Rough figures, taken from calculations and perturbed at random.

We consider Si0.5Ge0.5 on (001) Si with N substitution for either Ge or Si at the interface (2D concentration of 1.69×10¹⁴ atoms per cm²) (remark: another sort of site lies lower; the alloy is an ordered stand-in), for which the approximate HSE change in the band discontinuities (Si0.5Ge0.5 minus silicon) is about 0.0 eV.
Checked the approximate HSE site energy w.r.t. the main interface site (substitutional, bulk-like Si) for Si0.5Ge0.5 on (110) Si with Se substitution for either Ge or Si at the interface (2D concentration of 1.19×10¹⁴ atoms per cm²) (remark: the alloy is an ordered stand-in) and got about 0.06 eV.
Density functional theory with approximate HSE puts the charge-state transition level (2-/4-) under the CBM for Si_Hf-Sr_Hf in polar orthorhombic HfO2 (#29) (remark: some electrons of Si_Hf–Sr_Hf(-4) may be the host's own) at 1.07 eV.
Turning to As_N-P_N in wurtzite GaN (#186), the approximate r²SCAN charge-state transition level (+/0) referenced to the VBM amounts to about 0.7 eV.
Estimated charge-state transition level (0/-) referenced to the VBM for F_O-Y_Hf in baddeleyite-type HfO2 (approximate HSE): about 5.64 eV.
Result for As_N-Sn_Ga in wurtzite GaN, approximate HSE level, Eb for EF at midgap (> 0 is attractive): -0.06 eV.
For a system consisting of the PdBi2/monolayer antimonene contact, the approximate r2SCAN+rVV10 unrelaxed work of adhesion is 0.0 J/m^2.
The short answer is that the approximate r2SCAN (Ansatz, relaxing) average segregation energy per defect for the S-doped Ru (10-13) GB (model 2, substitution at the expanded site) is -1.30 eV.
With exchange and correlation described by approximate r2SCAN+rVV10 with HSE06 band edges, the band offset CBM(PbZrO3) − CBM(CaMg2As2) for Pbam PbZrO3(011) on P-3m1 CaMg2As2(0001) is -0.46 eV.
